{"compound": "a-SiO₂/a-HfO₂ interface with Yb–Tm oxide interlayer (cation ratio 50:50)", "method": "ML-r²SCAN", "remark": "a learned potential made the glass; this method failed a lab check; the HfO2 is largely crystalline", "change in threshold voltage [V]": -0.27}
{"compound": "amorphous SiO2/HfO2 with an oxide layer of 75% Yb and 25% Dy", "method": "ML-r²SCAN", "remark": "a learned potential made the glass; this method failed a lab check; the HfO2 is largely crystalline", "change in threshold voltage [V]": -0.30}
{"compound": "a-SiO₂/a-HfO₂ interface with Tc–P oxide interlayer (cation ratio 75:25)", "method": "ML-r²SCAN", "remark": "a learned potential made the glass; this method failed a lab check; the HfO2 is largely crystalline", "change in threshold voltage [V]": -0.25}
{"compound": "a-SiO₂/a-HfO₂ interface with Nd–Ga oxide interlayer (cation ratio 75:25)", "method": "ML-r²SCAN", "remark": "a learned potential made the glass; this method failed a lab check; the HfO2 is largely crystalline", "change in threshold voltage [V]": -0.46}
{"compound": "a-SiO₂/a-HfO₂ interface with Ta–Sm oxide interlayer (cation ratio 75:25)", "method": "ML-r²SCAN", "remark": "a learned potential made the glass; this method failed a lab check; the HfO2 is largely crystalline", "change in threshold voltage [V]": -0.19}
{"compound": "a-SiO₂/a-HfO₂ interface with In–Ta oxide interlayer (cation ratio 75:25)", "method": "ML-r²SCAN", "remark": "a learned potential made the glass; this method failed a lab check; the HfO2 is largely crystalline", "change in threshold voltage [V]": -0.12}
{"compound": "a-SiO₂/a-HfO₂ interface with P–Tl oxide interlayer (cation ratio 50:50)", "method": "ML-r²SCAN", "remark": "a learned potential made the glass; this method failed a lab check; the HfO2 is largely crystalline", "change in threshold voltage [V]": -0.95}
{"compound": "a-SiO₂/a-HfO₂ interface with Ac–Tm oxide interlayer (cation ratio 50:50)", "method": "ML-r²SCAN", "remark": "a learned potential made the glass; this method failed a lab check; the HfO2 is largely crystalline", "change in threshold voltage [V]": -0.43}
{"compound": "a-SiO₂/a-HfO₂ interface with In–Nd oxide interlayer (cation ratio 75:25)", "method": "ML-r²SCAN", "remark": "a learned potential made the glass; this method failed a lab check; the HfO2 is largely crystalline", "change in threshold voltage [V]": -0.28}
{"compound": "a-SiO₂/a-HfO₂ interface with Sc–Rb oxide interlayer (cation ratio 75:25)", "method": "ML-r²SCAN", "remark": "a learned potential made the glass; this method failed a lab check; the HfO2 is largely crystalline", "change in threshold voltage [V]": -0.68}
{"compound": "a-SiO₂/a-HfO₂ interface with Al–Gd oxide interlayer (cation ratio 75:25)", "method": "ML-r²SCAN", "remark": "a learned potential made the glass; this method failed a lab check; the HfO2 is largely crystalline", "change in threshold voltage [V]": -0.05}
{"compound": "a-SiO₂/a-HfO₂ interface with Lu–Zr oxide interlayer (cation ratio 50:50, total cation dose 3.6×10¹⁴ cm⁻²)", "method": "ML-r²SCAN", "remark": "a learned potential made the glass; this method failed a lab check; the HfO2 is largely crystalline", "change in threshold voltage [V]": -0.14}
{"compound": "a-SiO₂/a-HfO₂ interface with Ti–Sc oxide interlayer (cation ratio 75:25)", "method": "ML-r²SCAN", "remark": "a learned potential made the glass; this method failed a lab check; the HfO2 is largely crystalline", "change in threshold voltage [V]": -0.07}
{"compound": "a-SiO₂/a-HfO₂ interface with Sc–B oxide interlayer (cation ratio 75:25)", "method": "ML-r²SCAN", "remark": "a learned potential made the glass; this method failed a lab check; the HfO2 is largely crystalline", "change in threshold voltage [V]": -0.13}
{"compound": "a-SiO₂/a-HfO₂ interface with Ge–Sr oxide interlayer (cation ratio 50:50)", "method": "ML-r²SCAN", "remark": "a learned potential made the glass; this method failed a lab check; the HfO2 is largely crystalline", "change in threshold voltage [V]": -0.63}
{"compound": "a-SiO₂/a-HfO₂ (Be oxide layer)", "method": "ML-r²SCAN", "remark": "a learned potential made the glass; this method failed a lab check; the HfO2 is largely crystalline", "change in threshold voltage [V]": 0.05}
{"compound": "a-SiO₂/a-HfO₂ interface with Tc–Ga oxide interlayer (cation ratio 75:25)", "method": "ML-r²SCAN", "remark": "a learned potential made the glass; this method failed a lab check; the HfO2 is largely crystalline", "change in threshold voltage [V]": -0.12}
{"compound": "a-SiO₂/a-HfO₂ interface with Mo–Pm oxide interlayer (cation ratio 50:50)", "method": "ML-r²SCAN", "remark": "a learned potential made the glass; this method failed a lab check; the HfO2 is largely crystalline", "change in threshold voltage [V]": -0.35}
{"compound": "a-SiO₂/a-HfO₂ interface with P–Mg oxide interlayer (cation ratio 50:50)", "method": "ML-r²SCAN", "remark": "a learned potential made the glass; this method failed a lab check; the HfO2 is largely crystalline", "change in threshold voltage [V]": -0.33}
{"compound": "a-SiO₂/a-HfO₂ interface with Mg–Ho oxide interlayer (cation ratio 50:50)", "method": "ML-r²SCAN", "remark": "a learned potential made the glass; this method failed a lab check; the HfO2 is largely crystalline", "change in threshold voltage [V]": -0.34}
{"compound": "amorphous SiO2/HfO2 with an oxide layer of 50% Ac and 50% Yb", "method": "ML-r²SCAN", "remark": "a learned potential made the glass; this method failed a lab check; the HfO2 is largely crystalline", "change in threshold voltage [V]": -0.47}
{"compound": "a-SiO₂/a-HfO₂ interface with Ce–Dy oxide interlayer (cation ratio 50:50)", "method": "ML-r²SCAN", "remark": "a learned potential made the glass; this method failed a lab check; the HfO2 is largely crystalline", "change in threshold voltage [V]": -0.44}
{"compound": "a-SiO₂/a-HfO₂ interface with U–Ta oxide interlayer (cation ratio 75:25)", "method": "ML-r²SCAN", "remark": "a learned potential made the glass; this method failed a lab check; the HfO2 is largely crystalline", "change in threshold voltage [V]": -0.26}
{"compound": "amorphous SiO2/HfO2 with an oxide layer of U", "method": "ML-r²SCAN", "remark": "a learned potential made the glass; this method failed a lab check; the HfO2 is largely crystalline", "change in threshold voltage [V]": -0.26}
{"compound": "a-SiO₂/a-HfO₂ interface with Ag–Nb oxide interlayer (cation ratio 50:50)", "method": "ML-r²SCAN", "remark": "a learned potential made the glass; this method failed a lab check; the HfO2 is largely crystalline", "change in threshold voltage [V]": -0.64}
{"compound": "a-SiO₂/a-HfO₂ interface with Tb–Po oxide interlayer (cation ratio 75:25)", "method": "ML-r²SCAN", "remark": "a learned potential made the glass; this method failed a lab check; the HfO2 is largely crystalline", "change in threshold voltage [V]": -0.70}
{"compound": "a-SiO₂/a-HfO₂ interface with Ac–Ce oxide interlayer (cation ratio 75:25)", "method": "ML-r²SCAN", "remark": "a learned potential made the glass; this method failed a lab check; the HfO2 is largely crystalline", "change in threshold voltage [V]": -0.56}
{"compound": "a-SiO₂/a-HfO₂ interface with Al–Ta oxide interlayer (cation ratio 50:50)", "method": "ML-r²SCAN", "remark": "a learned potential made the glass; this method failed a lab check; the HfO2 is largely crystalline", "change in threshold voltage [V]": 0.06}
{"compound": "stack with Mo oxide between amorphous SiO₂ and amorphous HfO₂ at a coverage of 10.9×10¹⁴ cations/cm²", "method": "ML-r²SCAN", "remark": "a learned potential made the glass; this method failed a lab check; the HfO2 is largely crystalline", "change in threshold voltage [V]": -0.25}
{"compound": "amorphous SiO2/HfO2 with an oxide layer of 75% Cs and 25% Te", "method": "ML-r²SCAN", "remark": "a learned potential made the glass; this method failed a lab check; the HfO2 is largely crystalline", "change in threshold voltage [V]": -1.83}
{"compound": "amorphous SiO2/HfO2 with an oxide layer of 50% Mg and 50% Ti", "method": "ML-r²SCAN", "remark": "a learned potential made the glass; this method failed a lab check; the HfO2 is largely crystalline", "change in threshold voltage [V]": -0.18}
{"compound": "a-SiO₂/a-HfO₂ interface with Tb–Mg oxide interlayer (cation ratio 75:25)", "method": "ML-r²SCAN", "remark": "a learned potential made the glass; this method failed a lab check; the HfO2 is largely crystalline", "change in threshold voltage [V]": -0.41}